Estimates, from a fitted model

Each compound, then its ML-estimated high-frequency dielectric constant
RuI4 is 7.9
Co7PO12 (#8) is 5.9
Mg6Ge3PbSe13 is 6.4
Al0.86In0.14N is 4.42
SnBeP2 is 9.5
CoSb3F11 is 2.63
YbH3 is 7.3
PdCl is 6.9
NiGeO3 is 3.89
Li0.5K0.5I is 3.08
Al0.69In0.31N (#186) is 4.70
Mn3Ru4S12 is 12.8
Rb0.3K0.7I is 2.66
Rh3IF10 is 4.06
Pb0.88Sn0.12Se is 24.8
YFe0.05Co0.95O2.982 (#62) is 5.9
RuSeO4 (#62) is 6.1
NbHS2.19O0.81 is 6.5
CsMnSe3Y (#63) is 5.0
SbI5 is 7.2
MnTl4I6 is 5.9
Li7Be3F13 is 1.71
Ba2InF7 (P21/c) is 2.32
Be3P2 is 8.2